Co(10-10)/monolayer Sb2Te3 contact / ML-r²SCAN+rVV10 / unrelaxed work of adhesion: 2.26 J m-2
film of a-Y2Zn2O5 on 4H-SiC / ML-r²SCAN with hybrid band edges (remark: a learned potential made the glass; this method failed a lab check) / conduction band discontinuity (Y2Zn2O5 relative to 4H-SiC): -0.93 eV
ordered Pr3CI2.5Cl2.5 (I4/mmm) / ML-r²SCAN+rVV10 / bulk modulus B0: 30.7 GPa
amorphous Ge26Sb30Te29Se15 / ML-r²SCAN (remark: a learned potential made the glass) / low-frequency dielectric constant: 35.1